Output of a DFT surrogate for possibly hypothetical materials.

ML-r²SCAN+U gives CrCoCa<sub>2</sub>O<sub>5</sub> (space group Pnma, No. 62) (at 300 K) an anharmonic phonon line width in % of frequency (heat-capacity-weighted average) of 2.42. ML-r²SCAN+rVV10 shifted to the HSE06 gap gives TlAg4B3Se2S6 (space group Pc) an ideal solar conversion efficiency of a 0.5 micron thick PV cell without phonon-assisted absorption of 22.3 %. ML-r²SCAN with spin–orbit coupling gives In<sub>2</sub>YLaSe<sub>4</sub> (space group P2/m, No. 10) a spin-splitting parameter α of the valence band of 0.0000 eV Å. ML-r2SCAN predicts that ordered Ba<sub>0.5</sub>Sr<sub>0.5</sub>SiPdPt (space group P-3m1, No. 164) has a mean atomic volume of 22.1 Å³ per atom. ML-r²SCAN+rVV10 shifted to the HSE06 gap gives MnLa<sub>2</sub>RaSe<sub>5</sub> (space group I4/mcm, No. 140) a refractive index n<sub>c</sub> at 589 nm of 2.98. ML-r2SCAN predicts that Ni<sub>5</sub>SrSi<sub>2</sub> (space group Immm, No. 71) has a second-order elastic constant C<sub>11</sub> of 203 GPa. ML-r²SCAN shifted to the HSE06 gap predicts that NpB6O12 (space group R-3) has a static refractive index n(0) of 1.63. ML-r2SCAN gives BaFeBi4 (space group P2/m) a ρ<sub>0</sub> × λ of 29.8 ×10⁻¹⁶ Ω m².